A fitted model's guesses for possibly hypothetical materials (not first-principles results).

## Be2MnS2Se (P-1)
ML-r2SCAN+rVV10 results
estimated energy gap: 2.3 eV

## GeNa2Se4Zn (Pc)
ML-r2SCAN+rVV10 results
ΔHf: -0.8 eV/atom

## Fm-3m MgO(100) on Fm-3m CaSe(100)
ML-r2SCAN+rVV10 with HSE06 band edges results
valence band lineup (MgO measured from CaSe): -1.7 eV

## B4Rh2Ru2Y (P-4)
ML-r²SCAN results
estimated energy gap: 0.0 eV